Surrogate-model predictions

crystal & system & theory & result \\
\hline
4H-silicon carbide & defect pair of a Ti-for-Si substitution and a vanadium-for-C substitution & surrogate HSE06 hybrid DFT & binding energy (positive if they attract) (Ti_Si(0) + vanadium_C(+1) → Ti_Si–vanadium_C(+1)) 0.68 eV \\
baddeleyite-type HfO2 & Y at a site normally held by Hf with Be occupying one Hf site as its nearest neighbour & estimated HSE06 & complex binding energy for total charge 0 1.23 eV \\